Estimates, from a fitted model

Columns: ML-estimated elastic constant C11 [GPa]; ML-estimated formation enthalpy [eV/atom]; ML-estimated bulk modulus [gigapascals]; ML-estimated thermal conductivity [W m⁻¹ K⁻¹]; ML-estimated Debye characteristic temperature [kelvins]
Pr6Dy is 51 -0.06 31 9 150
Fe0.2Ga0.8CuO2 is 230 -1.55 180 4.0 430
Mn(AsO2)2 is 74 -1.61 44 2.6 300
DyBi12Ir4 is 120 -0.18 80 2.7 150
K2N is 34 -0.10 19 2.2 220
Tb2Sn2S7 (Fd-3m) is 120 -1.37 76 1.0 300
Br2KRb is 34 -2.03 14 2.1 150
F2 is 6.3 -0.22 4.0 2.3 160